ML estimates for known or invented materials (not first-principles results)

- NbB<sub>2</sub> on CdSe (0001): ML-r²SCAN interfacial energy σ 0.79 J/m²
- Ti<sub>3</sub>Ga on β-Ga<sub>2</sub>O<sub>3</sub> (-201): ML-r²SCAN interfacial energy σ -2.96 J/m²
- Hf<sub>2</sub>Cu on diamond (001): ML-r²SCAN interfacial energy σ 2.62 J/m²
- ErAu<sub>2</sub> on AlGaSb<sub>2</sub> (001): ML-r²SCAN interfacial energy σ 0.44 J/m²